Predictions of a model fitted to DFT for materials that may not exist:

We ran ML-r2SCAN meta-GGA on F₇ScSi (P2₁) and found that its hole effective mass m_p* is 13 m_0.